A fitted model's guesses for materials that may not exist

Calculations on cubic Pa1 Pb1 Pd1(331) surface (No. 216) with ML-r2SCAN+rVV10 yield a specific surface energy of 1.55 J/m².
Calculations on monolayer BiOI on HfTe2 with ML-r2SCAN+rVV10 with HSE06 band edges (remark: this method failed a lab check) yield a barrier height ΦBn of 0.05 eV.
Calculations on interstitial As in Fr3K12Te8As7 (P-3m1) with ML-HSE06 (remark: further charges may be stable) yield a (0/+) CTL above the VBM of 0.54 eV.
With ML-HSE06, we obtain for AcY3In2PC10 (Immm) an estimated bandgap of 0.00 eV.
With ML-r2SCAN+rVV10, we obtain for orthorhombic Be1 Br4 Tl2(100) surface (No. 62) an ionization potential of 6.48 eV.
Calculations on Sc3Cu4Ti2 (P-62m) with ML-r2SCAN yield a G of 35.1 GPa.
Calculations on cubic Cd1 Lu1 Mg2(331) surface (No. 225) with ML-r2SCAN yield a work function φ of 3.72 eV.
Calculations on cubic B1 Ge1 Sc3(221) surface (No. 221) with ML-r2SCAN yield a work function φ of 3.18 eV.
With ML-r2SCAN, we obtain for Zr₂Ga on a SiGe (001) substrate an interface energy E_int of -0.23 J/m².
Calculations on monoclinic Bi2 Cr1 In1 La3 O12 (No. 6) with ML-r2SCAN yield a ΔEf of -2.48 eV per atom.
Calculations on cubic RbF (100)/orthorhombic GaO₂H (100) with ML-r2SCAN+rVV10 (remark: this method failed a lab check) yield a work of separation per unit area of 0.43 J/m².
Calculations on Ca2ZrTiGe2O10 (P-1) with ML-r2SCAN (remark: without LO-TO splitting) yield a maximum zone-center phonon frequency (no LO-TO splitting) of 850 1/cm.
Calculations on monoclinic As1 Y1 Zn11 (No. 12) with ML-r2SCAN yield a plasma energy ħω_p of 5.00 eV.
With ML-r2SCAN+rVV10, we obtain for P-3m1 Nd2O3(0001) on F-43m InP(111)A, fit 3 (remark: this method failed a lab check) a work of separation per unit area of 1.01 J/m².
Calculations on amorphous Sc82La18 oxide with an ML model of a learned potential yield a dens. of 4.38 g/cm^3.
Calculations on monolayer MoSe₂ contacted by PdBi₂ with ML-r2SCAN+rVV10 with HSE06 band edges (remark: this method failed a lab check) yield a barrier height ΦBn of 0.39 eV.
With ML-r2SCAN, we obtain for Y in Au at 800 K a free energy change per solute atom on segregation from the bulk to grain boundaries of -0.39 eV.
Calculations on Ti₂InC MAX phase with ML-r2SCAN yield a G of 106 GPa.
Calculations on the Ga₀.₃₁₂₅In₀.₆₈₇₅As/Al₀.₅In₀.₅As heterojunction on InP(001) with ML-HSE06+SOC (remark: this method failed a lab check) yield a CBM of In₀.₅Al₀.₅As relative to In₀.₆₈₇₅Ga₀.₃₁₂₅As of 0.63 eV.
With ML-r2SCAN with hybrid band edges, we obtain for a film of Ta₀.₈Sn₀.₂O₂.₄ on 4H-SiC (remark: a learned potential made the glass; this method failed a lab check) an electron injection barrier of 0.23 eV.
Calculations on monoclinic La1 O24 Rh15 (No. 6) with ML-HSE06 with spin-orbit coupling where it matters, over all directions yield an average electron effective mass of 1.56 m_0.
With ML-r2SCAN, we obtain for orthorhombic O4 Si1 Zn2(001) surface (No. 62) an ionization potential of 7.28 eV.
Calculations on amorphous Si70Sc15Rh15 oxynitride with 36% N with an ML model of a learned potential yield a dens. of 3.07 g/cm^3.
Calculations on a film of W (110) on SnO (001) with ML-r2SCAN+rVV10 with HSE06 band edges yield a barrier height ΦBn of -0.08 eV.
Calculations on the (110) surface of Li2ZnS2 (P42/nmc) with ML-r2SCAN+rVV10 yield a specific surface energy of 0.57 J/m².
Calculations on orthorhombic Co2 K1 Ni1 O4 (No. 74) with ML-r2SCAN+U yield a G of 59 GPa.
With ML-r2SCAN+rVV10 with HSE06 band edges, we obtain for cubic KMgF₃ (100) on monoclinic ZrS₃ (001) a VBM of KMgF₃ relative to ZrS₃ of -2.29 eV.
With ML-r2SCAN+rVV10, we obtain for monoclinic F12 Mg1 Sb2 (No. 5) a mh* of 20.2 m_0.
With ML-r2SCAN with HSE06's shift, we obtain for amorphous Ge36Sn40Se24 (remark: a learned potential made the glass; this method failed a lab check) an estimated Tauc-plot optical bandgap of 0.27 eV.
With an ML model of a learned potential, we obtain for Al₃₇.₄Mg₇.₇O₃₇.₄N₁₇.₆ glass a dens. of 2.93 g/cm^3.
Calculations on monoclinic La1 O11 Ta3 Ti1 (No. 5) with ML-r2SCAN+U yield an estimated bandgap of 3.43 eV.
With ML-r2SCAN, we obtain for LaNi4P12 (Im-3) a ΔEf of -0.49 eV per atom.